## titanium niobium tin oxide TiNbSn4O9 (I4/m, #87), (001)-oriented surface
ML-r²SCAN results
surface energy: 0.29 J/m²

## Cr6AuSb (Pm-3), (211) surface
ML-r²SCAN results
surface energy: 1.41 J/m²

## copper mercury telluride Cu3HgTe4 (I-42m, #121), (101)-oriented surface
ML-r²SCAN results
surface energy: 0.35 J/m²

## SrMgH (P63/mmc), (0001) surface
ML-r²SCAN results
surface energy: 0.47 J/m²

## BaMgGe (P4/nmm), (001) surface
ML-r²SCAN results
surface energy: 0.26 J/m²

## In2Ge3Bi2 (102) (Pnnm, #58)
ML-r²SCAN+rVV10 results
surface energy: 0.60 J/m²

## intermetallic Lu3Mg3Zn2Pt8 (010) (Cmmm, #65)
ML-r²SCAN results
surface energy: 1.35 J/m²

## KNbRhMoSe6 (0001) (P-6, #174)
ML-r²SCAN+rVV10 results
surface energy: 0.28 J/m²

## KHg2I4Br (102) (I4/mcm, #140)
ML-r²SCAN results
surface energy: 0.08 J/m²

## Sr3TbCu2Al2O10 (10-1) (P21, #4)
ML-r²SCAN results
surface energy: 1.26 J/m²

## intermetallic Ni4Pd (121) (I4/m, #87)
ML-r²SCAN results
surface energy: 1.86 J/m²

## SiO2 (001) (Pnma, #62)
ML-r²SCAN results
surface energy: 1.22 J/m²